Machine-learning estimates, not calculations

## beta-trisilicon tetranitride (P6<sub>3</sub>/m, no. 176), Lu<sub>Si</sub>–Te<sub>N</sub>
surrogate HSE06 hybrid DFT results
pair binding energy for Lu<sub>Si</sub>′ + Te<sub>N</sub>′ → (Lu<sub>Si</sub>–Te<sub>N</sub>)′′ (positive = bound): 0.16 eV

## molybdenite (moly disulfide) (P6<sub>3</sub>/mmc, no. 194), K<sub>i</sub>–S<sub>i</sub>
ML-estimated HSE06 hybrid DFT results
remark: shallow levels aren't counted
E(+1/-1) - E<sub>VBM</sub>: 0.97 eV

## diamond cubic elemental silicon, S<sub>Si</sub>–Cr<sub>i</sub>
ML-HSE06 hybrid DFT results
pair binding energy for neutral pair from neutral constituents (positive = bound): 1.4 eV

## monoclinic hafnium(IV) oxide, Be<sub>i</sub>–Cr<sub>i</sub>
ML-predicted HSE06 hybrid DFT results
remark: shallow levels aren't counted
E<sub>CBM</sub> - E(+3/+2): 2.65 eV

## rhombohedral lanthanum aluminium oxide, interstitial Ga diffusion, q = +1
estimated HSE06 hybrid DFT results
migration barrier: 1.12 eV

## zinc-blende indium monophosphide, Nb<sub>In</sub>–Si<sub>In</sub>
ML-estimated HSE06 hybrid DFT results
remark: shallow levels aren't counted
E<sub>CBM</sub> - E(+2/+1): 0.62 eV

## wurtzite beryllium monoxide (P6<sub>3</sub>mc, no. 186), Nb<sub>Be</sub>–Vac<sub>Be</sub>
ML-estimated HSE06 hybrid DFT results
remark: shallow levels aren't counted
E(-2/-3) - E<sub>VBM</sub>: 8.65 eV

## InGaZnO4 (P2/m), Mn migration by the interstitial mechanism, ordered crystalline, charge +4
surrogate HSE06 hybrid DFT results
migration barrier: 1.35 eV

## C (Fd-3m), O on C's site next to interstitial Li
ML-HSE06 hybrid DFT results
pair binding energy for neutral pair from neutral constituents (positive = bound): 4.55 eV

## wurtzite gallium mononitride, In<sub>Ga</sub>–Re<sub>Ga</sub>
surrogate HSE06 hybrid DFT results
remark: shallow levels aren't counted
E(+2/+1) - E<sub>VBM</sub>: 1.61 eV

## AlN (P63mc), C migration by the interstitial mechanism, wurtzite, charge 0
ML-predicted r2SCAN meta-GGA results
migration barrier: 1.83 eV

## SnO (P4/nmm), Pd migration by the interstitial mechanism, tetragonal, charge 0
surrogate r2SCAN meta-GGA results
migration barrier: 0.71 eV

## tetragonal strontium titanium trioxide (I4/mcm, no. 140), Cu<sub>Sr</sub>–Ni<sub>Ti</sub>
ML-predicted HSE06 hybrid DFT results
pair binding energy for Fermi level at the host's own trapped hole's level (positive = bound): 0.6 eV

## rutile tin(IV) oxide, C<sub>Sn</sub>–Ga<sub>Sn</sub>
ML-predicted HSE06 hybrid DFT results
pair binding energy for neutral pair from neutral constituents (positive = bound): 0.9 eV

## monoclinic ordered Hf<sub>0.5</sub>Zr<sub>0.5</sub>O<sub>2</sub> (Pc, no. 7), Zn<sub>Hf</sub>–H<sub>i</sub>, chemically ordered alloy
ML-predicted HSE06 hybrid DFT results
remark: shallow levels aren't counted
E(+1/-1) - E<sub>VBM</sub>: 0.94 eV

## 4H-SiC, Mn on C's site next to interstitial H
ML-HSE06 hybrid DFT results
remark: shallow levels aren't counted
E(0/-1) - E<sub>VBM</sub>: 2.32 eV

## rock-salt magnesium monoxide, Ca<sub>Mg</sub>–Ti<sub>Mg</sub>
ML-predicted HSE06 hybrid DFT results
pair binding energy for Ca<sub>Mg</sub><sup>×</sup> + Ti<sub>Mg</sub><sup>×</sup> → (Ca<sub>Mg</sub>–Ti<sub>Mg</sub>)<sup>×</sup> (positive = bound): 0.11 eV

## C-type scandium sesquioxide, Na<sub>i</sub>–Ni<sub>i</sub>
surrogate HSE06 hybrid DFT results
remark: shallow levels aren't counted
E(+3/+2) - E<sub>VBM</sub>: 2.06 eV

## sphalerite (zinc monosulfide), P<sub>S</sub>–Vac<sub>Zn</sub>
ML-estimated HSE06 hybrid DFT results
pair binding energy for P<sub>S</sub><sup>•</sup> + Vac<sub>Zn</sub><sup>•</sup> + h⁺ → (P<sub>S</sub>–Vac<sub>Zn</sub>)<sup>•••</sup> (positive = bound): 2.6 eV

## C-type yttrium sesquioxide, C<sub>O</sub>–Ga<sub>O</sub>
estimated HSE06 hybrid DFT results
pair binding energy for C<sub>O</sub><sup>••</sup> + Ga<sub>O</sub><sup>•</sup> → (C<sub>O</sub>–Ga<sub>O</sub>)<sup>•••</sup> (positive = bound): 3.06 eV

## α-quartz SiO2 (P3221), Na on Si's site next to Zr on Si's site
ML-predicted HSE06 hybrid DFT results
remark: shallow levels aren't counted
E(+1/0) - E<sub>VBM</sub>: 1.58 eV

## theta-aluminum(III) oxide, F<sub>O</sub>–Ta<sub>Al</sub>
ML-predicted HSE06 hybrid DFT results
remark: shallow levels aren't counted
E(-2/-3) - E<sub>VBM</sub>: 6.54 eV

## germanium-I, As<sub>Ge</sub>–K<sub>i</sub>
surrogate HSE06 hybrid DFT results
pair binding energy for As<sub>Ge</sub><sup>•</sup> + K<sub>i</sub><sup>•</sup> → (As<sub>Ge</sub>–K<sub>i</sub>)<sup>••</sup> (positive = bound): -0.27 eV

## α-calcium difluoride, O<sub>F</sub>–K<sub>i</sub>
surrogate HSE06 hybrid DFT results
remark: shallow levels aren't counted
E(+2/+1) - E<sub>VBM</sub>: 1.69 eV

## cubic boron monoarsenide (F-43m, no. 216), Sn<sub>B</sub>–Vac<sub>B</sub>
ML-predicted HSE06 hybrid DFT results
pair binding energy for Sn<sub>B</sub><sup>•</sup> + Vac<sub>B</sub>′ → (Sn<sub>B</sub>–Vac<sub>B</sub>)<sup>×</sup> (positive = bound): 1.24 eV

## WSe2 (P63/mmc), Te migration by the interstitial mechanism, bulk 2H, charge 0
surrogate r2SCAN meta-GGA results
migration barrier: 1.17 eV

## bixbyite In2O3 (Ia-3), Ag on In's site next to a vacancy of O
surrogate HSE06 hybrid DFT results
pair binding energy for Ag<sub>In</sub>′′ + Vac<sub>O</sub><sup>••</sup> → (Ag<sub>In</sub>–Vac<sub>O</sub>)<sup>×</sup> (positive = bound): 2.26 eV

## cubic zinc telluride (F-43m, no. 216), Cl<sub>Te</sub>–Mg<sub>Zn</sub>
ML-HSE06 hybrid DFT results
pair binding energy for neutral pair from neutral constituents (positive = bound): 0.41 eV

## bcc columbium, migration of the Ag<sub>Nb</sub>–Vac<sub>Nb</sub> pair
ML-r2SCAN meta-GGA results
migration barrier: 1.07 eV

## cubic boron nitride (F-43m, no. 216), Vac<sub>N</sub>–K<sub>i</sub>
surrogate HSE06 hybrid DFT results
remark: shallow levels aren't counted
E(+2/+1) - E<sub>VBM</sub>: 3 eV

## monoclinic zirconium(IV) oxide, Hf<sub>Zr</sub>–In<sub>Zr</sub>
ML-HSE06 hybrid DFT results
remark: shallow levels aren't counted
E(+1/0) - E<sub>VBM</sub>: 0.41 eV

## zinc-blende Si<sub>0.5</sub>Ge<sub>0.5</sub>, Sc<sub>Si</sub>–Se<sub>Si</sub>, chemically ordered alloy
ML-HSE06 hybrid DFT results
pair binding energy for Sc<sub>Si</sub>′ + Se<sub>Si</sub><sup>••</sup> → (Sc<sub>Si</sub>–Se<sub>Si</sub>)<sup>•</sup> (positive = bound): 0.63 eV